Neural-network predictions for possibly hypothetical materials (not simulated directly):

We ran ML-r2SCAN+rVV10 with HSE06 band edges on monoclinic Cu2SiS3(010) covered by cubic HfN(100) (remark: this method failed a lab check) and found that its n-type SBH is 1.35 eV.

When hexagonal SrAgP(10-10) covered by orthorhombic Ga(100) is calculated with ML-r2SCAN+rVV10 with HSE06 band edges (remark: this method failed a lab check), the n-type SBH is 1.02 eV.

When Pnma TiSi(110) on P3121 AlAsO4(01-12) is calculated with ML-r2SCAN+rVV10 with HSE06 band edges (remark: this method failed a lab check), the n-type SBH is 1.38 eV.

When I4/mmm Pt2Si(101) on R-3m SnSb2Te4(0001) is calculated with ML-r2SCAN+rVV10 with HSE06 band edges (remark: this method failed a lab check), the n-type SBH is -0.03 eV.

When orthorhombic YF3(010) covered by orthorhombic LaRh(111) is calculated with ML-r2SCAN+rVV10 with HSE06 band edges (remark: this method failed a lab check), the n-type SBH is 2.82 eV.

We ran ML-r2SCAN+rVV10 with HSE06 band edges on Pmmn Ag3Sn(100) on Immm Rb2PtS2(011) (remark: this method failed a lab check) and found that its n-type SBH is 1.31 eV.

We ran ML-r2SCAN+rVV10 with HSE06 band edges on Pnma Ni2Si(001) on F-43m GaP(100) (remark: this method failed a lab check) and found that its n-type SBH is 1.53 eV.

When tetragonal GeO2(110) covered by tetragonal In(110), fit 2 is calculated with ML-r2SCAN+rVV10 with HSE06 band edges (remark: this method failed a lab check), the n-type SBH is 0.39 eV.

We ran ML-r2SCAN+rVV10 with HSE06 band edges on cubic K2O(111) covered by hexagonal WC(10-11) (remark: this method failed a lab check) and found that its n-type SBH is 1.71 eV.

We ran ML-r2SCAN+rVV10 with HSE06 band edges on Pm-3m TiTc(100) on P4mm BaTiO3(100) (remark: this method failed a lab check) and found that its n-type SBH is 0.33 eV.

When rhombohedral NaNO3(0001) covered by orthorhombic TiSi(001) is calculated with ML-r2SCAN+rVV10 with HSE06 band edges (remark: this method failed a lab check), the n-type SBH is 1.01 eV.

When Pnma Ni2Si(100) on P-3m1 Cs2PtC2(10-10) is calculated with ML-r2SCAN+rVV10 with HSE06 band edges (remark: this method failed a lab check), the n-type SBH is 1.16 eV.

When trigonal MgBr2(0001) covered by hexagonal MnAs(10-11) is calculated with ML-r2SCAN+rVV10 with HSE06 band edges (remark: this method failed a lab check), the n-type SBH is 0.57 eV.

When tetragonal RuIn3(001) covered by tetragonal NbAs(001) is calculated with ML-r2SCAN+rVV10 with HSE06 band edges (remark: this method failed a lab check), the n-type SBH is 0.30 eV.

When cubic Cu3NbS4(110) covered by hexagonal Ti2GaN(0001) is calculated with ML-r2SCAN+rVV10 with HSE06 band edges (remark: this method failed a lab check), the n-type SBH is 0.70 eV.

We ran ML-r2SCAN+rVV10 with HSE06 band edges on trigonal CaMg2N2(10-11) covered by tetragonal NbTe4(111) (remark: this method failed a lab check) and found that its n-type SBH is 2.68 eV.